# Estimates from a network trained on simulations for known or invented materials (not first-principles results)

amorphous La76Si24 oxynitride with 33% N | ML-r²SCAN+rVV10 (remark: a learned potential made the glass) | formation energy per atom (E_form): -2.86 eV/atom
Ga₃Co₄Ti (2 1 0) surface (Im3̄m, #229) | an ML model of the study of adsorption in HSE06 (starting from r²SCAN's structures) | S adsorption energy (HSE06): -2.52 eV
Mg2ZnO3 (P21/m), (101) surface | ML-r²SCAN+rVV10 | valence band maximum below the vacuum level: 5.24 eV
monolayer α-In2Se3 (tetrahedral In down) on NiSi2(110) | ML-r²SCAN+rVV10 with HSE06 band edges (remark: this method failed a lab check) | n-SBH: 0.57 eV
Ir₃Sc₂Si₅ (Cmc2₁, #36) | ML-r2SCAN | ΔHf: -0.93 eV/atom
P-421m AgYTe2(100) on C2/c BiVO4(010) | ML-r²SCAN+rVV10 with HSE06 band edges | VBO (AgYTe₂ relative to BiVO₄): 2.67 eV
Hg₃Sr₄Sb (I4/mmm, #139) | ML-r2SCAN | shear modulus: 19.8 GPa
Tb₅PbTe₄ (1 0 0) surface (I4/m, #87) | ML-r²SCAN+rVV10 | γ_surf: 0.75 J/m²
ZnPd₃ (P4/mmm, #123) | ML-r2SCAN | shear modulus: 46.2 GPa
Bi₂NdSe₄I (P4/mmm, #123) | ML-r2SCAN | high-frequency relative permittivity: 10.6
LuCuGe (P63/mmc), (0001) surface | ML-RPBE | RPBE adsorption energy of N: -0.92 eV
Sn₂Sc₃Sr₃O₁₇ (Fdd2, #43) | ML-r²SCAN+rVV10 (remark: without LO-TO splitting) | highest optical phonon frequency at Γ: 1004 cm-1
ordered BaIn₀.₅Ga₀.₅PtPbO₆ (P1, #1) | ML-r2SCAN | predicted electronic band gap: 0.92 eV
AuSi₇O₁₆ (C2, #5) | ML-r2SCAN | effective mass of electrons: 19.0 m₀
Hg₀.₁₈₇₅Zn₀.₈₁₂₅Se/Ge₀.₉₆₈₇₅Sn₀.₀₃₁₂₅ heterojunction, coherently strained to (001)-oriented AlAs₀.₃₇₅P₀.₆₂₅ | ML-HSE06 with spin–orbit coupling (remark: this method failed a lab check) | VBO (Hg₀.₁₈₇₅Zn₀.₈₁₂₅Se relative to Ge₀.₉₆₈₇₅Sn₀.₀₃₁₂₅): -1.29 eV
BaSi6 on Si(111) | ML-r²SCAN with HSE06 band edges (remark: this method failed a lab check) | n-SBH: 0.66 eV
Al₀.₈₇₅Ga₀.₁₂₅As₀.₀₆₂₅Sb₀.₉₃₇₅/Al₀.₄₃₇₅Ga₀.₅₆₂₅Sb heterojunction, coherently strained to (001)-oriented MgSe | ML-HSE06 with spin–orbit coupling (remark: this method failed a lab check) | VBO (Al₀.₈₇₅Ga₀.₁₂₅As₀.₀₆₂₅Sb₀.₉₃₇₅ relative to Al₀.₄₃₇₅Ga₀.₅₆₂₅Sb): -0.23 eV
a-Hf₀.₇Zr₀.₃O₁.₅N₀.₃₃ | ML-r²SCAN with HSE06's shift (remark: a learned potential made the glass; this method failed a lab check) | predicted Tauc band gap: 3.85 eV
a-ZrO₂-Nb₂O₅-Bi₂O₃ (25.9 mol% Nb₂O₅ and 14 mol% Bi₂O₃, balance ZrO₂) | ML-r²SCAN+rVV10 (remark: a learned potential made the glass) | Young's modulus: 92 GPa
Cmc21 K2Se3(010) on Cmce P(010) | ML-r²SCAN+rVV10 with HSE06 band edges | VBO (K₂Se₃ relative to P): -0.62 eV
Bi₂TbO₄I (P4/mmm, #123), at 300 K | ML-r2SCAN | lattice thermal conductivity without isotope scattering: 5.8 W/m-K
CoFr₂H₅ (P4/mmm, #123) | ML-r2SCAN | ΔHf: -0.19 eV/atom
Al₂AuPd (Fm3̄m, #225), point defect V_Au[0], Au-rich | ML-r2SCAN | energy of formation: 0.50 eV
aluminum containing dissolved sodium at 500 kelvin | ML-r2SCAN | ΔG_seg (bulk → GB): -0.82 eV